the CoSi2 (110)/ML h-BN contact was studied in ML-r2SCAN+rVV10 with HSE06 band edges (remark: this method failed a lab check), where its barrier height Φ_Bn equals 3.56 eV. Within ML-r2SCAN+rVV10 with HSE06 band edges, the HfSiS/ML PtS2 contact (remark: this method failed a lab check) is found to have a barrier height Φ_Bn of 0.66 eV.